Estimated by a model fitted to DFT

formula, functional, remark, result
Ti4O5(100) on ZrRu(111), ML-estimated r²SCAN+rVV10, -, work of interfacial separation 3.57 J/m²
Cu3AsS4(110) on BaZnO2(0001), ML-estimated r²SCAN+rVV10, -, work of interfacial separation 0.94 J/m²
P63/mmc La(0001) on P4/mmm NbRu(101), ML-estimated r²SCAN+rVV10, -, work of interfacial separation 3.02 J/m²
TaN(11-20) [P-62m] on PtCoO2(01-12), ML-estimated r²SCAN+rVV10, -, work of interfacial separation 2.37 J/m²
SrSn(010) on BeF2(10-10), ML-estimated r²SCAN+rVV10, this method failed a lab check: work of separation, work of interfacial separation 1.09 J/m²
CdGeAs2(110) on CdSiAs2(110), ML-estimated r²SCAN+rVV10, -, work of interfacial separation 1.37 J/m²
Ni(111) bonded to In2O3(0001) (corundum type), ML-estimated r²SCAN+rVV10, this method failed a lab check: a work of adhesion's change between two substrates, work of separation (WoS) 1.58 J/m²
P63/mmc Ti(10-10) on Pnma Cr3C(010), ML-estimated r²SCAN+rVV10, -, work of interfacial separation 5.8 J/m²
SrSn(010) on RbNdSe2(10-11), ML-estimated r²SCAN+rVV10, this method failed a lab check: work of separation, work of interfacial separation 0.45 J/m²
Pbcm TlF(100) on 4H SiC(11-20), ML-estimated r²SCAN+rVV10, -, work of interfacial separation 0.62 J/m²
MoC(10-10) on ZrPtGe(001), ML-estimated r²SCAN+rVV10, -, work of interfacial separation 3.82 J/m²
HfN(100) on Cs2P3(001), ML-estimated r²SCAN+rVV10, this method failed a lab check: work of separation, work of interfacial separation 0.27 J/m²
PtAl(100) on BiF3(010), ML-estimated r²SCAN+rVV10, this method failed a lab check: work of separation, work of interfacial separation 1.07 J/m²
YGe(111) on InGaN2(100) [wurtzite (11-20)], ML-estimated r²SCAN+rVV10, this method failed a lab check: work of separation, work of interfacial separation 2.17 J/m²
NiAs(10-10) on CuRhO2(10-11), ML-estimated r²SCAN+rVV10, this method failed a lab check: work of separation, work of interfacial separation 1.58 J/m²
P6322 Ni3N(10-11) on Fm-3m SrSe(100), ML-estimated r²SCAN+rVV10, this method failed a lab check: work of separation, work of interfacial separation 1.42 J/m²